Estimates for ideal, clean interfaces

Formula; Theory; Remark; Interfacial work of separation [J m-2]
cubic PtP2 (110)/cubic AgCl (110) interface; estimated r2SCAN+rVV10; -; 1.28
P63/mmc PtSb(10-10) on I-42d ZnSiAs2(101); estimated r2SCAN+rVV10; this method failed a lab check: work of separation; 0.86
rhombohedral Y2C (10-14)/orthorhombic Ta5B6 (010) interface; estimated r2SCAN+rVV10; -; 3.33
TaN (10-10) (P-6m2)/monoclinic HgCdO2 (010) interface; estimated r2SCAN+rVV10; this method failed a lab check: work of separation; 1.08
hexagonal RhTe (10-10)/cubic Co2MnGa (110) interface; estimated r2SCAN+rVV10; -; 2.28
cubic Nb3Au (110)/orthorhombic Pd3S (001) interface; estimated r2SCAN+rVV10; -; 4.55
Fm-3m Ag(110) on P-3m1 PtTe2(0001); estimated r2SCAN+rVV10; -; 1.08
Ta (110)/NbN (001); estimated r2SCAN+rVV10; this method has passed no lab check, and failed one on pairs that react; 3.29
monoclinic HfTe3 (001)/orthorhombic SrRuO3 (010) interface; estimated r2SCAN+rVV10; -; 0.91
Pm-3m HoRh(110) on R3c BiFeO3(11-20); estimated r2SCAN+rVV10; this method failed a lab check: work of separation; 3.25
W(110) on TiSi2(001) (C54 structure); estimated r2SCAN+rVV10; this method has passed no lab check, and failed one on pairs that react; 4.72
Imm2 Cu2SnTe3(101) on I41/amd CaCrO4(100); estimated r2SCAN+rVV10; this method failed a lab check: work of separation; 0.51